Estimates, from a fitted model

# ML-estimated atomic volume [Å³]
B₂Fe₅Pd₅ (F4̄3m, cubic): 12.3
CoB4H6O5: 8.8
NiCaSe₂O₆: 13.5
Ag₂TeCl₆: 26
ZnBTi₄H₆Cl₂F₅: 11.7
Cc AlH9C3POBr3: 14.9
Na₂Ga₃SbO₈ (P2₁/c, monoclinic): 12.7
Ca3Al2P6H6O18: 11.7